These calculated values have been blurred a little, so none is exact

When vacancy-mediated In_Hf (V_Hf partner) with charge -5 in HfO2 (monoclinic) is calculated with approximate r2SCAN (remark: The guest and the vacancy have formal charges of one sign, so they may repel, and be kept together only by the definition), the migration barrier (along [0 0 1]) is 2.9 eV.